Surrogate-model predictions

ML-r2SCAN+rVV10 predicts that TiAlN2(001) [P4/mmm] [rock salt (100)] on a ThNi2(10-10) [P6/mmm] substrate has an interfacial work of separation of 3.3 J m⁻². ML-r2SCAN+rVV10 predicts that the B-terminated aluminium diboride-type MgB2(0001)/Pt(111) interface (remark: this method has passed no lab check, and failed one on pairs that react) has an interfacial work of separation of 4.3 J m⁻². ML-r2SCAN+rVV10 predicts that V3Sn(110) [Pm-3n] on a Cu2O(110) [Pn-3m] substrate (remark: this method failed a lab check: work of separation) has an interfacial work of separation of 4.3 J m⁻². ML-r2SCAN+rVV10 gives HoS(100) [Fm-3m] on a Ti2AlC(0001) [P63/mmc] substrate an interfacial work of separation of 2.3 J m⁻². ML-r2SCAN+rVV10 gives the ZrO2(100) (polar orthorhombic hafnia type)/Ce(111) interface (remark: this method failed a lab check: a work of adhesion's change between two substrates) an interfacial work of separation of 2.1 J m⁻². ML-r2SCAN+rVV10 predicts that the WC-terminated ζ-Fe2N-type W2C(110)/Re(0001) interface (remark: this method has passed no lab check, and failed one on pairs that react) has an interfacial work of separation of 5 J m⁻². ML-r2SCAN+rVV10 gives ThN(100) [Fm-3m] on a CoB(210) [Pnma] substrate an interfacial work of separation of 3.4 J m⁻². ML-r2SCAN+rVV10 predicts that P4/nmm SrTiN2(001) on R-3m YOF(0001) has an interfacial work of separation of 0.5 J m⁻². ML-r2SCAN+rVV10 predicts that Ta2B(001) [I4/mcm] on an Al(110) [Fm-3m] substrate has an interfacial work of separation of 3.6 J m⁻². ML-r2SCAN+rVV10 predicts that Ta2Si(101) [I4/mcm] on a RbTmO2(10-14) [R-3m] substrate (remark: this method failed a lab check: work of separation) has an interfacial work of separation of 1.4 J m⁻². ML-r2SCAN+rVV10 predicts that NbP(101) [I41md] on a TmTl(110) [Pm-3m] substrate has an interfacial work of separation of 2.7 J m⁻². ML-r2SCAN+rVV10 gives Zr9S2(001) [I41/amd] on a Cr3Si(100) [Pm-3n] substrate an interfacial work of separation of 4.1 J m⁻². ML-r2SCAN+rVV10 predicts that ScAl3(100) [Pm-3m] on an Al(110) [Fm-3m] substrate has an interfacial work of separation of 2 J m⁻². ML-r2SCAN+rVV10 predicts that PdCoO2(01-12) [R-3m] on an AgAlO2(10-10) [P63/mmc] substrate (remark: this method failed a lab check: work of separation) has an interfacial work of separation of 1.5 J m⁻². ML-r2SCAN+rVV10 predicts that NbN(100) [Fm-3m] on a Rb3AuO(110) [Pm-3m] substrate (remark: this method failed a lab check: work of separation) has an interfacial work of separation of 0.4 J m⁻². ML-r2SCAN+rVV10 gives Ta2Si(101) [I4/mcm] on a KZnF3(100) [Pm-3m] substrate (remark: this method failed a lab check: work of separation) an interfacial work of separation of 1.4 J m⁻². ML-r2SCAN+rVV10 predicts that Pd4S(110) [P-421c] on an Y2BiO2(101) [I4/mmm] substrate has an interfacial work of separation of 2.6 J m⁻². ML-r2SCAN+rVV10 gives K2Pt(111) [Fm-3m] on a ZrSe3(001) [P21/m] substrate an interfacial work of separation of 0.4 J m⁻². ML-r2SCAN+rVV10 predicts that NiGe(001) [Pnma] on a LaCuO3(01-12) [R-3c] substrate has an interfacial work of separation of 3.2 J m⁻². ML-r2SCAN+rVV10 predicts that ZrRu(111) [Pm-3m] on a Gd2BiO2(001) [I4/mmm] substrate has an interfacial work of separation of 3.3 J m⁻². ML-r2SCAN+rVV10 gives ThN(100) [Fm-3m] on a Ta5B6(010) [Cmmm] substrate an interfacial work of separation of 3.2 J m⁻². ML-r2SCAN+rVV10 predicts that ZrS(001) [P4/nmm] on a Pd(111) [Fm-3m] substrate has an interfacial work of separation of 2.3 J m⁻². ML-r2SCAN+rVV10 gives VNi3(101) [I4/mmm] on a KPrO2(10-14) [R-3m] substrate (remark: this method failed a lab check: work of separation) an interfacial work of separation of 1.3 J m⁻². ML-r2SCAN+rVV10 predicts that Im-3m Li(100) on Pm-3m ScRh3(100) has an interfacial work of separation of 3 J m⁻².